Estimates for ideal, clean interfaces

In(101) on ReB2(10−10) (rhenium diboride structure) by ML-r2SCAN+rVV10 (remark: this method has passed no lab check, and failed one on pairs that react) -> interfacial work of separation 2.52 J m⁻²
perovskite KMgH₃(100)/cubic Ge(100) interface by ML-r2SCAN+rVV10 -> interfacial work of separation 1.28 J m⁻²
rhombohedral LiRhO₂(0001)/hexagonal MoS₂(0001) interface by ML-r2SCAN+rVV10 -> interfacial work of separation 0.42 J m⁻²
cubic TmAu(100)/tetragonal Ti₅Se₄(110) interface by ML-r2SCAN+rVV10 -> interfacial work of separation 1.89 J m⁻²